Estimates for ideal, clean interfaces

compound  functional  work of separation per unit area [J/m²]
Pnma TiB(001) on Fm-3m YH2(110)  ML-r2SCAN+rVV10  2.07
tetragonal Cr5B3(001)/cubic ZrRh3(100)  ML-r2SCAN+rVV10  6.01
rhombohedral NdAlO3(01-12)/kesterite Cu2ZnSnS4(100)  ML-r2SCAN+rVV10  1.12
I41md NbAs(101) on Pbcn W2C(101)  ML-r2SCAN+rVV10  4.05